Machine-learning estimates for real and hypothetical materials.

We ran ML-r2SCAN+rVV10 on amorphous Te0.61Se0.3Ge0.09 (remark: a learned potential made the glass) and found that its density is 5.23 g/cm³. When amorphous Bi0.58Se0.31Sb0.11 is calculated with ML-r2SCAN+rVV10 (remark: a learned potential made the glass), the density is 7.12 g/cm³. We ran ML-r2SCAN+rVV10 on amorphous Ti83Al14Co3 oxide (remark: a learned potential made the glass) and found that its density is 3.87 g/cm³. When amorphous Ge0.62Zr0.23Hf0.15O2 is calculated with ML-r2SCAN+rVV10 (remark: a learned potential made the glass), the density is 5.09 g/cm³. When amorphous Hf58Ag28Pb14 oxynitride with 39% N is calculated with ML-r2SCAN+rVV10 (remark: a learned potential made the glass), the density is 9.29 g/cm³. We ran ML-r2SCAN+rVV10 on amorphous Al0.72Zr0.22Nb0.06O1.67 (remark: a learned potential made the glass) and found that its density is 3.94 g/cm³. We ran ML-r2SCAN+rVV10 on amorphous Ti0.38Sn0.34Al0.28O1.86 (remark: a learned potential made the glass) and found that its density is 4.80 g/cm³. When amorphous B0.49Fe0.32Ta0.19 is calculated with ML-r²SCAN (remark: a learned potential made the glass), the density is 9.74 g/cm³.